Within ML-DFT (r2SCAN), a film of VSn₂ on H-terminated diamond(001) is found to have an interface energy of 0.9 J/m².
Within ML-DFT (r2SCAN), Pt₂MoW [Pmm2] is found to have a plasma frequency of 5.7 eV.
Rh₄Y₃ [R-3] was studied in ML-DFT (r2SCAN), where its resistivity at 300 K equals 64 μΩ cm.
Nb₃GaLi₆Si₆O₂₄ [P1] was studied in ML-DFT (r2SCAN), where its formation energy equals -2.8 eV/atom.
Within ML-r²SCAN with HSE06 band edges, Pm_Ba in CaBa₂Sb₂ [Ibam] (in the growth limit that most favours this defect) (remark: further charges may be stable) is found to have a formation energy with Fermi level in mid gap of 0.5 eV.
a film of TiIr₃ on Ga₂AsP(001) was studied in ML-r²SCAN with HSE06 band edges (remark: this method failed a lab check), where its electron barrier equals 0.9 eV.
Al₂Se₂S [C2/m] was studied in ML-r²SCAN+rVV10, where its hole mass equals 1.2 m_e.
C₁₉H₁₆N₂O₂ [P-1] was studied in ML-hybrid DFT (HSE06), where its predicted band gap equals 3.3 eV.